Estimates for ideal, clean interfaces

Q: What does surrogate r²SCAN+rVV10 give for H-phase Ti2AlN(0001) deposited on hexagonal Cd(10-11)?
A: The interface separation energy is 3.1 J/m2.

Task: estimate the surrogate r²SCAN+rVV10 result for P63/mmc Be(0001) on Fm-3m Tl2PtCl6(100) (remark: this method failed a lab check: work of separation).
Answer: interface separation energy 0.3 J/m2